{"formula": "Co8Se", "sg": "I4/mmm", "xc": "ML-DFT (r2SCAN)", "elastic constant (C66) [GPa]": 40}
{"formula": "CoIrW intermetallic", "sg": "Pm", "xc": "ML-DFT (r2SCAN)", "elastic constant (C66) [GPa]": 133}
{"formula": "samarium nickel carbide SmNiC2", "sg": "Cc", "xc": "ML-DFT (r2SCAN)", "elastic constant (C66) [GPa]": 83}
{"formula": "zinc zirconium fluoride Zn2ZrF8", "sg": "C2/m", "xc": "ML-DFT (r2SCAN)", "elastic constant (C66) [GPa]": 16}
{"formula": "La2MnPd3V4", "sg": "P-4m2", "xc": "ML-DFT (r2SCAN)", "elastic constant (C66) [GPa]": 32}
{"formula": "MoCo3Al2 intermetallic", "sg": "P4/mmm", "xc": "ML-DFT (r2SCAN)", "elastic constant (C66) [GPa]": 135}
{"formula": "Y5AlSe5", "sg": "C2/m", "xc": "ML-r²SCAN+rVV10", "elastic constant (C66) [GPa]": 30}
{"formula": "FeRh2Li intermetallic", "sg": "P4/mmm", "xc": "ML-DFT (r2SCAN)", "elastic constant (C66) [GPa]": 106}
{"formula": "Bi2 Br1 Gd1 O4", "sg": "P4/mmm", "xc": "ML-DFT (r2SCAN)", "elastic constant (C66) [GPa]": 88}
{"formula": "aluminum tantalum vanadium selenide AlTa2V2Se8", "sg": "P21", "xc": "ML-DFT (r2SCAN)", "elastic constant (C66) [GPa]": 37}
{"formula": "Co2 Li1 Ni4 Si6 Zr3", "sg": "Pmn21", "xc": "ML-DFT (r2SCAN)", "elastic constant (C66) [GPa]": 109}
{"formula": "Rh3PtAu4 intermetallic", "sg": "I4/mmm", "xc": "ML-DFT (r2SCAN)", "elastic constant (C66) [GPa]": 62}
{"formula": "Ge1 S3", "sg": "C2", "xc": "ML-r²SCAN+rVV10", "elastic constant (C66) [GPa]": 8}
{"formula": "lanthanum gallium antimonide La4Ga2Sb5", "sg": "P2/m", "xc": "ML-DFT (r2SCAN)", "elastic constant (C66) [GPa]": 39}
{"formula": "C12H12O6P2Ba", "sg": "C2/c", "xc": "ML-r²SCAN+rVV10", "elastic constant (C66) [GPa]": 11}
{"formula": "Zr2NiAl intermetallic", "sg": "Pmn21", "xc": "ML-DFT (r2SCAN)", "elastic constant (C66) [GPa]": 59}